PtN$_{2}$O$_{7}$ (space group P$\bar{1}$, #2) by ML-r2SCAN+rVV10 and r2SCAN → ν of the strongest IR band 1312 cm-1